Estimates for ideal, clean interfaces

compound	method	remark	work of separation [J/m²]
Fd-3m Pd13Te3(100) on Fm-3m KCl(100)	ML-estimated r2SCAN+rVV10	this method failed a lab check: work of separation	0.49
Nb(110)/W-terminated WC(0001) (tungsten carbide type)	ML-estimated r2SCAN+rVV10	this method has passed no lab check, and failed one on pairs that react	5.16
NbN(100) [Fm-3m]/SnSe(111) [Cmcm]	ML-estimated r2SCAN+rVV10	this method failed a lab check: work of separation	1.21
YCuO2(10-10) [P6_3/mmc]/K2PtS2(001) [Immm]	ML-estimated r2SCAN+rVV10	-	0.36